Within ML-r2SCAN, Tl3GeZn2F9 (space group R-3m) is found to have a cohesive energy of the solid of 3.64 eV per atom.
Within ML-r2SCAN, Sr3Cu4Zn2 (space group #12) is found to have a cohesive energy of the solid of 2.73 eV per atom.
Within ML-r2SCAN, Co4Ge4Pd5Pt15 (space group #2) is found to have a cohesive energy of the solid of 5.28 eV per atom.
Within ML-r²SCAN+rVV10, Ni3Sn2Hg2Bi9S2 (space group P4/mmm) is found to have a cohesive energy of the solid of 2.98 eV per atom.
Within ML-r2SCAN, BaRhSn2 (space group #63) is found to have a cohesive energy of the solid of 4.21 eV per atom.
Within ML-r²SCAN+rVV10, Cs4Cd6Te2Se3S3 (space group #75) is found to have a cohesive energy of the solid of 2.86 eV per atom.
Ca2Y7ZnTe2Pt (space group #123) was studied in ML-r2SCAN, where its cohesive energy of the solid equals 4.25 eV per atom.
LiZrIrSn (space group F-43m) was studied in ML-r2SCAN, where its cohesive energy of the solid equals 5.24 eV per atom.
Within ML-r2SCAN, CuPb15Se16 (space group Fmmm) is found to have a cohesive energy of the solid of 3.28 eV per atom.
Cs2KYbF6 (space group #14) was studied in ML-r2SCAN, where its cohesive energy of the solid equals 4.49 eV per atom.
K2LaSb3O10 (space group #195) was studied in ML-r2SCAN, where its cohesive energy of the solid equals 4.66 eV per atom.
SrPd4As2 (space group Cmmm) was studied in ML-r2SCAN, where its cohesive energy of the solid equals 4.04 eV per atom.
Ba3IrP3 (space group #87) was studied in ML-r2SCAN, where its cohesive energy of the solid equals 4.37 eV per atom.
RbPr(IO3)4 (space group #9) was studied in ML-r²SCAN+rVV10, where its cohesive energy of the solid equals 3.67 eV per atom.
PrTmS3 (space group #11) was studied in ML-r²SCAN+rVV10, where its cohesive energy of the solid equals 6.02 eV per atom.
LiHgRhF6 (space group #163) was studied in ML-r2SCAN, where its cohesive energy of the solid equals 3.47 eV per atom.
Within ML-r2SCAN, Ag5Ga (space group #1) is found to have a cohesive energy of the solid of 2.84 eV per atom.
Within ML-r2SCAN, Cd4Hg6As5O20 (space group P-1) is found to have a cohesive energy of the solid of 3.34 eV per atom.
ZnReN2 (space group #160) was studied in ML-r2SCAN, where its cohesive energy of the solid equals 4.78 eV per atom.
Within ML-r2SCAN, CuPbPtO4 (space group #74) is found to have a cohesive energy of the solid of 4.20 eV per atom.
Ca6Fe2In (space group #71) was studied in ML-r2SCAN, where its cohesive energy of the solid equals 2.74 eV per atom.
Within ML-r2SCAN, Tl4SiSn3O14 (space group C2/m) is found to have a cohesive energy of the solid of 4.30 eV per atom.
Ti2TaSi6 (space group #21) was studied in ML-r2SCAN, where its cohesive energy of the solid equals 5.54 eV per atom.
Within ML-r2SCAN, Rb2U3GeTe2O16 (space group #2) is found to have a cohesive energy of the solid of 5.44 eV per atom.
Zr5SiSb3 (space group #62) was studied in ML-r2SCAN, where its cohesive energy of the solid equals 5.42 eV per atom.
BeReO3 (space group #12) was studied in ML-r2SCAN, where its cohesive energy of the solid equals 6.06 eV per atom.
Within ML-r2SCAN, Ta4Ru3Zn (space group #123) is found to have a cohesive energy of the solid of 6.85 eV per atom.
Within ML-r2SCAN, Sr2P2IrPd2Pt (space group #107) is found to have a cohesive energy of the solid of 4.82 eV per atom.
ZnGe(BO3)2 (space group #148) was studied in ML-r2SCAN, where its cohesive energy of the solid equals 5.68 eV per atom.
Within ML-r2SCAN, In3Nb2Sn3 (space group #2) is found to have a cohesive energy of the solid of 3.77 eV per atom.
Cs2ReI6 (space group #225) was studied in ML-r²SCAN+rVV10, where its cohesive energy of the solid equals 2.94 eV per atom.
PbW2O6 (space group P42/mnm) was studied in ML-r2SCAN, where its cohesive energy of the solid equals 6.01 eV per atom.